Estimates from a network trained on simulations:

ML-r²SCAN run on Pd2La2Sr (P4/mbm) finished: electrical resistivity at 300 K = 90 μΩ-cm
ML-r²SCAN run on a-Ge48Sb9Se23S20 (at.%) (remark: a learned potential made the glass) finished: static dielectric constant = 20.9
ML-r²SCAN run on a-Ta0.48Sr0.28Ti0.24O1.11N0.57 (remark: a learned potential made the glass) finished: static dielectric constant = 20.0
ML-r²SCAN run on Be4Cu6ThSr(20-23) surface (P6/mmm) finished: surface formation energy = 1.43 J/m²
an ML model of the study of a defect (r2SCAN, against HSE06's band edges) run on cadmium selenide (CdSe) (F-43m), Ni_i center (remark: further charges may be stable) finished: defect formation energy E_f (EF at midgap, most favorable chemical potentials) = 1.25 eV
ML-HSE06 run on GeCrSbO6 (P4_2nm) finished: optical permittivity ε_opt = 4.22
ML-HSE06 + SOC run on AlN/Ga0.6875In0.3125N heterojunction, coherently strained to (0001)-oriented AlN (remark: this method failed a lab check) finished: band offset CBM(second layer) − CBM(first layer) = -1.58 eV
ML-r2SCAN+rVV10 with HSE06 band edges run on MgAg2GeTe2O2 (C2), Au_Ag center (remark: further charges may be stable) finished: (+1/0) defect level above the top of the valence band = 0.30 eV